Surrogate-model predictions

The 1NN complex of Be at an interstitial site with interstitial O in α-Al2O3 was studied in estimated HSE06, where its energy lowering upon pairing, Be_i(+2) + O_i(-2) → Be_i–O_i(0) equals 2.96 eV. Within surrogate HSE06, the nearest-neighbour pair of O at a site normally held by Hf and Mg substituting for Hf in m-HfO2 is found to have a binding energy (attraction positive) for Mg_Hf(0) + O_Hf(+1) → Mg_Hf–O_Hf(+1) of 1.27 eV. Within ML-estimated HSE06, a complex of a Be atom occupying a Si site and substitutional Mg on the C sublattice in 4H-SiC is found to have a complex binding energy for total charge +2 of 3.58 eV.